# Properties predicted by machine learning (not calculations)

B2 Ca7 [P2_13]
functional: ML-r²SCAN, quasi-harmonic to first order
mean linear thermal expansion coefficient at 300 K from r2SCAN: 17.9 ×10⁻⁶ K⁻¹

As1 C48 Cr47 [P-62m]
functional: ML-r²SCAN
average linear thermal expansivity at T = 300 K: 5.4 ×10⁻⁶ K⁻¹

Ag1 Sc1 Se2 [R-3m]
functional: ML-r²SCAN
average linear thermal expansivity at T = 300 K: 18.3 ×10⁻⁶ K⁻¹

C17H13N3O6 [P-1]
functional: ML-r²SCAN
average linear thermal expansivity at T = 300 K: 20.0 ×10⁻⁶ K⁻¹

In5Sb5Te3S2 [C2/c]
functional: ML-r²SCAN+rVV10
average linear thermal expansivity at T = 300 K: 8.2 ×10⁻⁶ K⁻¹

Ga1 Ge1 La1 O7 Si1 [P-1]
functional: ML-r²SCAN, quasi-harmonic to first order
mean linear thermal expansion coefficient at 300 K from r2SCAN: 5.4 ×10⁻⁶ K⁻¹

Al2 N10 Sc8 Sr1 [P-3]
functional: ML-r²SCAN, quasi-harmonic to first order
mean linear thermal expansion coefficient at 300 K from r2SCAN: 7.7 ×10⁻⁶ K⁻¹

Ba6MgHgAu2I12 [Cm]
functional: ML-r²SCAN+rVV10, quasi-harmonic to first order
mean linear thermal expansion coefficient at 300 K from r2SCAN: 21.3 ×10⁻⁶ K⁻¹

Hf1 N3 Y2 [P-3m1]
functional: ML-r²SCAN, quasi-harmonic to first order
mean linear thermal expansion coefficient at 300 K from r2SCAN: 7.2 ×10⁻⁶ K⁻¹

Ca1 Cu2 O4 [I4_1/a]
functional: ML-r²SCAN, quasi-harmonic to first order
mean linear thermal expansion coefficient at 300 K from r2SCAN: 8.4 ×10⁻⁶ K⁻¹

Nb1 Sb2 Sc2 Zr1 [Immm]
functional: ML-r²SCAN, quasi-harmonic to first order
mean linear thermal expansion coefficient at 300 K from r2SCAN: 9.1 ×10⁻⁶ K⁻¹

Al1 Sn1 Sr1 [P6_3/mmc]
functional: ML-r²SCAN
average linear thermal expansivity at T = 300 K: 14.0 ×10⁻⁶ K⁻¹

Ca2 Cr1 Nb1 O6 [I4/m]
functional: ML-r²SCAN
average linear thermal expansivity at T = 300 K: 8.0 ×10⁻⁶ K⁻¹

C8H20AuF6N4P [C2/m]
functional: ML-r²SCAN, quasi-harmonic to first order
mean linear thermal expansion coefficient at 300 K from r2SCAN: 24.7 ×10⁻⁶ K⁻¹

Cu2 O4 Sn1 [Imma]
functional: ML-r²SCAN
average linear thermal expansivity at T = 300 K: 7.2 ×10⁻⁶ K⁻¹

As1 Ni6 Si3 Y1 [P-6m2]
functional: ML-r²SCAN, quasi-harmonic to first order
mean linear thermal expansion coefficient at 300 K from r2SCAN: 11.9 ×10⁻⁶ K⁻¹